Within ML-DFT (r2SCAN), In28Ga3SbO48 (space group P-1) is found to have an electronic permittivity of 4.60.
Within ML-hybrid DFT (HSE06), AgAlTe2 (space group I-42d) is found to have an electronic permittivity of 7.26.
AgK2Ga3O6 (space group P-3m1) was studied in ML-DFT (r2SCAN), where its electronic permittivity by r2SCAN equals 3.99.
K4Al3Si3O12Br (space group P-43n) was studied in ML-hybrid DFT (HSE06), where its electronic permittivity equals 2.23.
BaAl4S7 (space group Pmn21) was studied in ML-hybrid DFT (HSE06), where its electronic permittivity equals 4.42.
ordered B3Mo1.5W2.5O12 (space group R-3) was studied in ML-r2SCAN+U and HSE06, where its electronic permittivity equals 4.75.
Within ML-DFT (r2SCAN), Zn2HfO4 (space group P4_122) is found to have an electronic permittivity by r2SCAN of 4.11.
Within ML-DFT (r2SCAN), ordered ZnZr0.5Ti0.5N2 (space group Pc) is found to have an electronic permittivity by r2SCAN of 7.58.
K2TiCl4 (space group Pbam) was studied in ML-r2SCAN+U and HSE06, where its electronic permittivity equals 2.64.
AgBiF4 (space group P21/c) was studied in ML-r2SCAN and r2SCAN+rVV10, where its electronic permittivity equals 3.23.
Ag2ScF5 (space group Cmcm) was studied in ML-hybrid DFT (HSE06), where its electronic permittivity equals 2.41.
Within ML-DFT (r2SCAN), Al2InBiTe6 (space group Ama2) is found to have an electronic permittivity of 8.5.